Estimates only: a machine-learned model predicted what each named method would give, and no value below is a calculation or measurement. Some random noise has been added.

We report the ML-predicted r2SCAN solute segregation energy (energy with the dopant at its preferred interface site less that with it in the semiconductor) for an interstitial B atom at the interface between Ir and Si(111) (remark: an idealized interface) as about -3.61 eV.
The ML-predicted r2SCAN value of the best-site segregation energy (interface minus semiconductor interior) for Be at a site normally held by Si at an interface site in the MnSi (FeSi type)/SiGe(001) stack (remark: an idealized interface) is -1.5 eV.
In the ML-predicted r2SCAN description of an interstitial Cu atom at the plane of contact between amorphous Sc0.9Al0.1O1.5 and Si(001) (remark: an idealized interface; a learned potential made the glass), the segregation energy (negative when the best interface site is more stable than a site inside the semiconductor) is about -0.7 eV.
ML-predicted r2SCAN solute segregation energy (energy with the dopant at its preferred interface site less that with it in the semiconductor) for a single vanadium interstitial at the interface that Ge(001) forms with PtGe2 (remark: an idealized interface): -2.87 eV.
Here the segregation energy (energy change on moving the dopant from inside the semiconductor to its most stable interface site) for substitutional Se at the Yb3Si5/SiGe(001) interface (remark: an idealized interface) is given by ML-predicted r2SCAN as -2.8 eV.
The predicted solute segregation energy (energy with the dopant at its preferred interface site less that with it in the semiconductor) for Zn substituting for Si sitting between the TaRu film and the Si(111) surface (remark: an idealized interface), using ML-predicted r2SCAN, is -1.9 eV.
